## CuSb2Mo2F16 (space group P21/c)
ML-r2SCAN+rVV10 shifted to the HSE06 gap results
νd: 31

## Na4ZnI4 (space group I4/m)
ML-r2SCAN+rVV10 shifted to the HSE06 gap results
νd: 18

## Hg2CdTeO6 (space group R3)
ML-r2SCAN shifted to the HSE06 gap results
νd: 15

## C11H15P5O3S (space group P21)
ML-r2SCAN+rVV10 shifted to the HSE06 gap results
νd: 25

## K2DyAmO6 (space group P2)
ML-r2SCAN shifted to the HSE06 gap results
νd: 12

## RbTlSeO3 (space group P-3m1)
ML-r2SCAN shifted to the HSE06 gap results
νd: 23

## C6H14Cl3Mg2NaO8 (space group P-1)
ML-r2SCAN+rVV10 shifted to the HSE06 gap results
νd: 62

## Cu3(AsO4)2 (copper(II) orthoarsenate) (space group R3)
ML-r2SCAN shifted to the HSE06 gap results
νd: 18

## NaInZrCl6 (space group P-31c)
ML-r2SCAN+U shifted to the HSE06 gap results
νd: 11

## KErFe2Br8 (space group R3m)
ML-r2SCAN+U+rVV10 shifted to the HSE06 gap results
νd: 24

## ScVF7 (space group Cmcm)
ML-r2SCAN+U shifted to the HSE06 gap results
νd: 46

## Sr3Ga2O6 (space group I4/mmm)
ML-r2SCAN+U shifted to the HSE06 gap results
νd: 29

## RbMo2O2(MnO4)(Mn2O7) (space group P-1)
ML-r2SCAN+U shifted to the HSE06 gap results
νd: 11

## NaCO2N3 (space group Pbcm)
ML-r2SCAN shifted to the HSE06 gap results
νd: 29

## ordered Ga4HgSe3.5S3.5 (space group P312)
ML-r2SCAN shifted to the HSE06 gap results
νd: 10

## AgCu3SiS4 (space group P-43m)
ML-r2SCAN shifted to the HSE06 gap results
νd: 11